Estimated by a model fitted to DFT

Compound  Theory  Remark  Interfacial work of separation [J/m²]
Fe(110) on In2O3(01−12) (corundum structure)  ML-r2SCAN+rVV10  this method failed a lab check: a work of adhesion's change between two substrates  2.49
Pm-3m NbO(100) on Fm-3m Ir(100)  ML-r2SCAN+rVV10  -  5.81
orthorhombic CoGe2(201)/rhombohedral perovskite LaCuO3(10-14)  ML-r2SCAN+rVV10  -  2.09
cubic FeNi3(100)/orthorhombic LaRh(010)  ML-r2SCAN+rVV10  -  2.83
tetragonal CuAl2(101)/tetragonal TiAl(110)  ML-r2SCAN+rVV10  -  2.75
Mn5Si3-type Ti5Si3(0001)/rhombohedral NdAlO3(01-12)  ML-r2SCAN+rVV10  this method failed a lab check: work of separation  2.14
orthorhombic LaRhO3(001)/loellingite FeAs2(010)  ML-r2SCAN+rVV10  -  1.62
Sr(111) on Ti-ended Ti2SnC(0001) (211 MAX structure)  ML-r2SCAN+rVV10  this method has passed no lab check, and failed one on pairs that react  1.76
A15 Nb3Te(110)/α-NaFeO2-type KBiS2(10-14)  ML-r2SCAN+rVV10  this method failed a lab check: work of separation  2.68
tetragonal V8N(100)/hexagonal Ta2GaC(0001)  ML-r2SCAN+rVV10  -  5.72
Ta(110) on Y-ended YB2(11−21) (aluminium diboride type)  ML-r2SCAN+rVV10  this method has passed no lab check, and failed one on pairs that react  2.32
Pm-3m FeCo(110) on Pm-3m ZrRh3(100)  ML-r2SCAN+rVV10  -  4.24
R3m NiS(02-21) on I4/m Ti5Se4(110)  ML-r2SCAN+rVV10  -  1.33
hexagonal Ti2GaC(0001)/hexagonal FeSn(10-10)  ML-r2SCAN+rVV10  -  3.38
hexagonal Co(0001)/rhombohedral CaSnF6(01-12)  ML-r2SCAN+rVV10  this method failed a lab check: work of separation  0.47
Fe(110) on TiSi2(111) (C49 structure)  ML-r2SCAN+rVV10  this method has passed no lab check, and failed one on pairs that react  4
orthorhombic Pd7Se4(010)/cubic MgS(100)  ML-r2SCAN+rVV10  this method failed a lab check: work of separation  0.87
cubic CaTe(100)/orthorhombic GeAsSe(001)  ML-r2SCAN+rVV10  -  0.28
cubic LiBr(100)/tetragonal ZnGa2Te4(001)  ML-r2SCAN+rVV10  -  0.27
cubic MgAg(110)/hexagonal Ti3Se4(10-10)  ML-r2SCAN+rVV10  -  1.06
Pnma MoGe2(001) on I4/mmm In(001)  ML-r2SCAN+rVV10  -  2.34
cubic ZrN(100)/orthorhombic perovskite SrNbO3(100)  ML-r2SCAN+rVV10  -  1.94
Pnma YScO3(001) on P213 ZrOS(110)  ML-r2SCAN+rVV10  -  2.06
tetragonal TaP(001)/orthorhombic MoP2(111)  ML-r2SCAN+rVV10  -  4.38